| Formula | Symmetry | Case | Method | Result |
|---|---|---|---|---|
| orthorhombic SrIn2 intermetallic | Imma | - | ML-r2SCAN | electron-phonon resistivity at 300 K 28 μΩ·cm |
| tetragonal HoMgAl5 intermetallic | P4/mmm | (111) surface plane | ML-RPBE | energy of hydrogen adsorption with the revised Perdew–Burke–Ernzerhof (RPBE) functional -0.2 eV |